These calculated values have been blurred a little, so none is exact

{"compound": "SiC (silicon carbide)", "space_group": "No. 216", "system": "Bᵢ diffusion, 3C, charge state +3", "method": "approximate HSE06", "3D migration barrier [eV]": 3.03}
{"compound": "ZnO (zinc oxide)", "system": "Siᵢ diffusion, charge state +4", "method": "approximate r2SCAN", "E_mig within the (0 0 1) plane [eV]": 2.57}